Q: What does ML-r²SCAN give for La₂GaSc₃P₄ (space group P4̄m2, no. 115)?
A: The Fermi-level DOS including spin-orbit effects is 0.341 per eV per atom.

Task: estimate the ML-r²SCAN result for LiNb₂O₅ (space group Cmcm, no. 63).
Answer: reflectivity for light of wavelength 550 nm 10.1 %

Task: estimate the ML-r²SCAN result for Ba₃Sr₉La₂Si₄ (space group P3̄, no. 147).
Answer: product of resistivity and mean free path 126 ×10⁻¹⁶ Ω m²

Task: estimate the ML-r²SCAN result for Ba₂Pd₅Ag₅ (space group Pmmm, no. 47).
Answer: interband part of Im ε(ω) at a photon energy of 2 eV 18.4